Estimated by a model fitted to DFT

crystal, symmetry, case, functional, remark, result
monoclinic zirconia, -, Nb–Se defect pair (Nb_Zr–Se_O), surrogate HSE06, shallow levels aren't counted, (1+/0) donor level above the valence band 3.72 eV
beta-gallium oxide, "C2/m, #12", Si–Ta defect pair (Si_Ga–Ta_Ga), surrogate HSE06, -, "binding energy E_b (Fermi level in the middle of the gap, positive = bound) -0.51 eV"
diamond cubic Si, Fd-3m, As on Si's site next to interstitial Co, ML-predicted HSE06, -, "binding energy E_b (neutral pair from neutral constituents, positive = bound) 0.22 eV"
α-alumina, "R3̄c, #167", Ga–Li defect pair (Ga_Al–Li_Al), ML-estimated HSE06, -, "binding energy E_b (Ga_Al⁰ + Li_Al⁰ -> (Ga_Al–Li_Al)⁰, positive = bound) 0.09 eV"
C, Fd-3m, N on C's site next to interstitial O, estimated HSE06, -, "binding energy E_b (Fermi level at the valence band maximum, positive = bound) 1.26 eV"
m-hafnium oxide, -, Cd–In defect pair (Cd_Hf–In_Hf), surrogate HSE06, shallow levels aren't counted, (1+/0) donor level above the valence band 0.29 eV
zinc-blende GaSb, F-43m, interstitial H next to interstitial Ni, ML-estimated HSE06, -, "binding energy E_b (Hᵢ¹⁻ + Niᵢ⁰ -> (Hᵢ–Niᵢ)¹⁻, positive = bound) 0.38 eV"
3C-silicon carbide, -, Se–Ti defect pair (Se_Si–Ti_C), estimated HSE06, -, "binding energy E_b (Fermi level at the valence band maximum, positive = bound) -0.21 eV"
zincblende SiGe, "F4̄3m, #216", "Zn–Co defect pair (Zn_Si–Coᵢ), an ordered alloy", ML-predicted HSE06, -, "binding energy E_b (Zn_Si¹⁻ + Coᵢ¹⁺ -> (Zn_Si–Coᵢ)⁰, positive = bound) 0.72 eV"
HZO, "Pc, #7", "N–O defect pair (N_O–Oᵢ), an ordered alloy", ML-predicted HSE06, shallow levels aren't counted, (1+/1-) transition level above the valence band 2.56 eV
sinoite (disilicon dinitride oxide), -, I–P defect pair (I_N–P_Si), ML-estimated HSE06, -, "binding energy E_b (I_N⁰ + P_Si¹⁺ -> (I_N–P_Si)¹⁺, positive = bound) 1.49 eV"
anatase titanium dioxide, -, "Sbᵢ diffusion, 1- charge state", estimated HSE06, -, migration barrier 1.02 eV
Si3N4, P63/m, "vanadium migration by the interstitial mechanism, β-phase, charge +1", ML-estimated r²SCAN, -, migration barrier 0.58 eV
zincblende indium phosphide, "F4̄3m, #216", Nb–P defect pair (Nb_In–P_In), estimated HSE06, -, "binding energy E_b (Nb_In⁰ + P_In¹⁺ -> (Nb_In–P_In)¹⁺, positive = bound) 0.47 eV"
InGaZnO4, P2/m, "vanadium migration by the interstitial mechanism, ordered crystalline, charge +3", estimated HSE06, -, migration barrier 1.19 eV
zinc-blende GaAs, F-43m, Hf on Ga's site next to N on As's site, surrogate HSE06, -, "binding energy E_b (neutral pair from neutral constituents, positive = bound) 0.42 eV"